ML-r²SCAN gives amorphous Fe39Cu29Si21P11 (remark: a learned potential made the glass) a formation energy of -0.05 eV/atom.

ML-r²SCAN gives orthorhombic Tm-Zr-Os compound TmZrOs(011) (Pnma) a work function of 3.02 eV.

ML-r²SCAN predicts that trigonal yttrium iridium rhodium selenide (Y₄₀Ir₇RhSe₃₂) (P312) (remark: without LO-TO splitting) has a highest zone-center phonon of 240 cm⁻¹.

ML-r2SCAN+rVV10 gives the (110) surface of SnGeSiS6 (P21/c) a surface energy of 0.29 J/m².